Estimated by a model fitted to DFT

Within ML-estimated r2SCAN+rVV10, P63/mcm Ti5Si3(10-11) on I4/mcm W2B(101) is found to have a W_sep of 5.27 J m⁻².